Machine-learning estimates, not calculations

formula	functional	remark	work of separation [J/m²]
Re(10-11) (P6_3/mmc)/ZrH2(101) (I4/mmm) junction	surrogate r2SCAN+rVV10	-	3.81
CsPbCl3(110) (Pm-3m)/MoS2(0001) (P6_3/mmc) junction	surrogate r2SCAN+rVV10	-	0.22
Ta2Se(001) (P4/nmm)/MgO(100) (Fm-3m) junction	surrogate r2SCAN+rVV10	this method failed a lab check: work of separation	0.42
VNi3(001) (I4/mmm)/BaNbO3(110) (Pm-3m) junction	surrogate r2SCAN+rVV10	-	2.43
LaInO3(110) (Pnma)/Ge(110) (Fd-3m) junction	surrogate r2SCAN+rVV10	-	1.49
R-3m PtCoO2(01-12) on Fm-3m NdS(100)	surrogate r2SCAN+rVV10	-	2.34
Fm-3m TiN(100) on Cmcm CsCuO(010)	surrogate r2SCAN+rVV10	this method failed a lab check: work of separation	0.65
LaCd(110) (Pm-3m)/Ir2P(110) (Fm-3m) junction	surrogate r2SCAN+rVV10	-	3.73
ScNi2(100) (Fd-3m)/W2C(111) (Pbcn) junction	surrogate r2SCAN+rVV10	-	4.51
Zr3Te(101) (I-4)/MgPSe3(0001) (R-3) junction	surrogate r2SCAN+rVV10	this method failed a lab check: work of separation	1.68
P63/mmc C(0001) on P21/c Co2Al9(001)	surrogate r2SCAN+rVV10	-	0.35
Im-3m Mo(110) on Pm-3m ScRh3(110)	surrogate r2SCAN+rVV10	-	4.94
BeSiN2(010) (Pna2_1)/ZnCN2(110) (I-42d) junction	surrogate r2SCAN+rVV10	-	1.22
RuO2(110) (P4_2/mnm)/Zr(10-11) (P6_3/mmc) junction	surrogate r2SCAN+rVV10	-	6.57
LaNi2(100) (Fd-3m)/LaZn(100) (Pm-3m) junction	surrogate r2SCAN+rVV10	-	2.63
P-421c Pd4Se(100) on Fm-3m HoS(100)	surrogate r2SCAN+rVV10	-	2.65